{"compound": "Pna21 MgSiN2(010) on P-4m2 AlInP2(100) [zincblende (110)]", "method": "ML-r²SCAN+rVV10 with HSE06 band edges", "valence offset (film less substrate) [eV]": -1.58}
{"compound": "Fdd2 Sr3P4(110) on Fm-3m CaSe(100), fit 2", "method": "ML-r²SCAN+rVV10 with HSE06 band edges", "valence offset (film less substrate) [eV]": 0.96}
{"compound": "monoclinic AlNbO4(001)/tetragonal Cu2WS4(001)", "method": "ML-r²SCAN+rVV10 with HSE06 band edges", "valence offset (film less substrate) [eV]": -1.77}
{"compound": "cubic GaN(110)/hexagonal MoSe2(0001)", "method": "ML-r²SCAN+rVV10 with HSE06 band edges", "valence offset (film less substrate) [eV]": -1.04}
{"compound": "cubic CdTe(110)/cubic Cs2SnCl6(100)", "method": "ML-r²SCAN+rVV10 with HSE06 band edges", "valence offset (film less substrate) [eV]": 1.87}
{"compound": "trigonal Se(10-10)/trigonal BaMg2As2(0001)", "method": "ML-r²SCAN+rVV10 with HSE06 band edges", "valence offset (film less substrate) [eV]": -0.50}
{"compound": "trigonal MgCl2(0001)/cubic Li2Se(111)", "method": "ML-r²SCAN+rVV10 with HSE06 band edges", "valence offset (film less substrate) [eV]": -4.44}
{"compound": "cubic InP(110)/antiperovskite Sr3BiN(110)", "method": "ML-r²SCAN+rVV10 with HSE06 band edges", "valence offset (film less substrate) [eV]": -1.33}
{"compound": "Pmmm KAuO2(011) on Fm-3m SrCl2(111)", "method": "ML-r²SCAN+rVV10 with HSE06 band edges", "valence offset (film less substrate) [eV]": 1.39}
{"compound": "monoclinic XeF4(10-2)/tetragonal BaTiO3(100), coincidence cell 4", "method": "ML-r²SCAN+rVV10 with HSE06 band edges", "valence offset (film less substrate) [eV]": -1.63}
{"compound": "cubic NaF(100)/cubic PbTe(110), coincidence cell 2", "method": "ML-r²SCAN+rVV10 with HSE06 band edges", "valence offset (film less substrate) [eV]": -4.37}
{"compound": "tetragonal Cu2S(101)/tetragonal CuInSe2(110)", "method": "ML-r²SCAN+rVV10 with HSE06 band edges", "valence offset (film less substrate) [eV]": -0.14}